Machine-learning estimates, not calculations

Task: estimate the ML-predicted HSE06 result for the I_O substitutional defect in the first coordination shell of Se at a site normally held by O in hexagonal La2O3 (P-3m1).
Answer: association energy for I_O(+1) + Se_O(+2) → I_O–Se_O(+3) 0.62 eV

Task: estimate the ML-predicted HSE06 result for a nearest-neighbor pair of a manganese atom at an interstitial site and bismuth replacing a silicon atom in diamond cubic Si (Fd-3m).
Answer: binding energy with pair and constituents neutral 0.44 eV

Task: estimate the ML-estimated HSE06 result for one As atom in place of a host Te atom adjacent to substitutional Ta on the Cd site in zinc-blende CdTe.
Answer: binding energy for all-neutral constituents 1.9 eV

Task: estimate the ML-HSE06 result for O on Si's site next to interstitial N in 4H-SiC.
Answer: binding energy (positive if they attract) (O_Si(0) + N_i(0) → O_Si–N_i(0)) 2.88 eV